- C15H11MnN12 (space group Pm, no. 6): ML-DFT-r2SCAN hole eff. mass 13.4 mₑ
- C22H10N8PtS8 (space group P-1): ML-r²SCAN+rVV10 hole eff. mass 4.4 mₑ